# A fitted model's guesses for possibly hypothetical materials (not calculations)

ML-r2SCAN shifted to the HSE06 gap + spin-orbit coupling run on CsNaTe₂RhBr₇ (P312) finished: efficiency of an ideal solar cell 0.5 μm thick by direct absorption = 15 %
ML-r2SCAN shifted to the HSE06 gap run on Lu6NiSn2S14 (P1) finished: efficiency of an ideal solar cell 0.5 μm thick by direct absorption = 12 %
ML-r2SCAN+rVV10 shifted to the HSE06 gap run on Ge₁₄H₁₇N₃S₃ (P1̄) finished: efficiency of an ideal solar cell 0.5 μm thick by direct absorption = 11 %
ML-r2SCAN+rVV10 shifted to the HSE06 gap run on C8H7Al2O6Mo (Cc) finished: efficiency of an ideal solar cell 0.5 μm thick by direct absorption = 1 %
ML-r2SCAN+rVV10 shifted to the HSE06 gap run on Ba₃Sr₉S₁₀O₂ (C2/m) finished: efficiency of an ideal solar cell 0.5 μm thick by direct absorption = 1 %
ML-r2SCAN+U shifted to the HSE06 gap run on RbMn₃AlSe₈ (Cm) finished: efficiency of an ideal solar cell 0.5 μm thick by direct absorption = 15 %
ML-r2SCAN+rVV10 shifted to the HSE06 gap run on Ca₆SeS₃Cl₄ (C2/m) finished: efficiency of an ideal solar cell 0.5 μm thick by direct absorption = 0 %
ML-r2SCAN shifted to the HSE06 gap run on Fr₉Na₆ScTiF₂₂ (P2₁/c) finished: efficiency of an ideal solar cell 0.5 μm thick by direct absorption = 0 %
ML-r2SCAN+rVV10 shifted to the HSE06 gap run on Rb₂SrPbCl₆ (Fm3̄m) finished: efficiency of an ideal solar cell 0.5 μm thick by direct absorption = 0 %
ML-r2SCAN+rVV10 shifted to the HSE06 gap run on Ra18MgAs6H8N5F13 (C2/m) finished: efficiency of an ideal solar cell 0.5 μm thick by direct absorption = 19 %
ML-r2SCAN shifted to the HSE06 gap run on CaGaAlSe₄ (I4̄) finished: efficiency of an ideal solar cell 0.5 μm thick by direct absorption = 1 %
ML-r2SCAN+U+rVV10 shifted to the HSE06 gap run on Ca(OH)F (R3m) finished: efficiency of an ideal solar cell 0.5 μm thick by direct absorption = 0 %
ML-r2SCAN+rVV10 shifted to the HSE06 gap run on TlAgPbBr₄ (Imma) finished: efficiency of an ideal solar cell 0.5 μm thick by direct absorption = 1 %
ML-r2SCAN shifted to the HSE06 gap run on Ba₄GaCuW₂O₁₂ (P4/mmm) finished: efficiency of an ideal solar cell 0.5 μm thick by direct absorption = 12 %
ML-r2SCAN+rVV10 shifted to the HSE06 gap run on Na₄GaSi₂S₆ (C2) finished: efficiency of an ideal solar cell 0.5 μm thick by direct absorption = 1 %
ML-r2SCAN shifted to the HSE06 gap run on La₂GaBiO₆ (C2/m) finished: efficiency of an ideal solar cell 0.5 μm thick by direct absorption = 0 %
ML-r2SCAN+rVV10 shifted to the HSE06 gap run on Rb4AgAuP2 (C2/m) finished: efficiency of an ideal solar cell 0.5 μm thick by direct absorption = 20 %
ML-r2SCAN shifted to the HSE06 gap run on Ba2InGeP (P21/m) finished: efficiency of an ideal solar cell 0.5 μm thick by direct absorption = 8 %
ML-r2SCAN+U shifted to the HSE06 gap run on Li₅TlO₄ (Pmmn) finished: efficiency of an ideal solar cell 0.5 μm thick by direct absorption = 2 %
ML-r2SCAN+rVV10 shifted to the HSE06 gap run on mercurous iodide (I4/mmm) finished: efficiency of an ideal solar cell 0.5 μm thick by direct absorption = 5 %
ML-r2SCAN shifted to the HSE06 gap run on InReO5 (I-4) finished: efficiency of an ideal solar cell 0.5 μm thick by direct absorption = 0 %
ML-r2SCAN+rVV10 shifted to the HSE06 gap run on Rb₂LiInF₆ (Fm3̄m) finished: efficiency of an ideal solar cell 0.5 μm thick by direct absorption = 0 %
ML-r2SCAN shifted to the HSE06 gap run on CaAs2O2(OH)4 (C2/c) finished: efficiency of an ideal solar cell 0.5 μm thick by direct absorption = 0 %
ML-r2SCAN shifted to the HSE06 gap run on Cs₂KPuF₆ (P2₁/c) finished: efficiency of an ideal solar cell 0.5 μm thick by direct absorption = 0 %